Surrogate-model predictions

Task: estimate the ML-estimated HSE06 result for I replacing a S atom paired with Lu replacing a W atom in tungstenite (WS2) (space group P63/mmc).
Answer: energy released by the reaction I_S(+1) + Lu_W(-1) → I_S–Lu_W(0) 0.52 eV

Q: What does ML-predicted HSE06 give for Zn at a site normally held by C paired with interstitial Cl at nearest-neighbour distance in 4H-SiC?
A: The binding energy when E_F lies at the conduction band's bottom is 0.3 eV.

Q: What does ML-predicted HSE06 give for the O_N-Y_Al complex in wurtzite AlN (space group P63mc)?
A: The charge-neutral pair binding energy is 0.92 eV.

Task: estimate the ML-predicted HSE06 result for Mo on Ca's site next to P on F's site in fluorite CaF2.
Answer: energy lowering upon pairing, Mo_Ca(+2) + P_F(0) → Mo_Ca–P_F(+2) 1.89 eV

Q: What does ML-estimated HSE06 give for Li on the Al sublattice directly beside C occupying one O site in alpha-Al2O3 (remark: shallow levels aren't counted)?
A: The +5/+4 level relative to the VBM is 0.39 eV.

Task: estimate the ML-estimated r2SCAN result for the +4 state of the Mn interstitial in rutile SnO2.
Answer: energy barrier for diffusion (excluding formation) 1.16 eV

Task: estimate the ML-predicted HSE06 result for Mo on interstitial sites in the +4 charge state in GeO2 (α-quartz).
Answer: migration barrier 1.37 eV

Q: What does ML-estimated HSE06 give for the Sn_Cd-V_Cd pair carrying total charge 0 in CdTe (space group F-43m) (zinc-blende)?
A: The migration barrier is 1.5 eV.

Q: What does estimated HSE06 give for interstitial Na next to interstitial Ni in monoclinic ZrO2 (space group P21/c)?
A: The complex binding energy with E_F at the conduction band's bottom is 0.51 eV.

Q: What does estimated HSE06 give for a complex of a Ge atom occupying a Ga site and interstitial Cl in zinc-blende GaAs (space group F-43m)?
A: The binding energy of the complex formed via Ge_Ga(+1) + Cl_i(+1) → Ge_Ga–Cl_i(+2) is -0.24 eV.

Task: estimate the ML-estimated HSE06 result for Fe_i in charge state +2 in SiGe (ordered zinc-blende).
Answer: diffusion barrier 0.73 eV

Task: estimate the estimated HSE06 result for Y in place of one Si atom paired with a C_i interstitial in Si2N2O (space group Cmc21) (remark: shallow levels aren't counted).
Answer: location of ε(-1/-3) above the valence band edge 5.13 eV

Q: What does surrogate HSE06 give for a single Hf atom replacing La directly beside the Mo_La substitutional defect in hexagonal La2O3 (space group P-3m1) (remark: shallow levels aren't counted)?
A: The (-3/-4) level measured from the valence band maximum is 5.14 eV.

Task: estimate the ML-estimated HSE06 result for Te on Ge's site next to interstitial C in diamond-cubic Ge (space group Fd-3m).
Answer: pair binding energy (Te_Ge(+2) + C_i(-1) → Te_Ge–C_i(+1)) 0.93 eV

Q: What does ML-HSE06 give for the nearest-neighbour pair of a single Cu interstitial and a single H interstitial in monoclinic HfO2?
A: The binding energy (positive if they attract) (Cu_i(+1) + H_i(+1) → Cu_i–H_i(+2)) is 0.02 eV.

Task: estimate the ML-predicted HSE06 result for a complex of Si replacing a P atom and Zn substituting for Ga in zinc-blende GaP (space group F-43m).
Answer: reaction energy gain for Si_P(-1) + Zn_Ga(-1) → Si_P–Zn_Ga(-2) -0.59 eV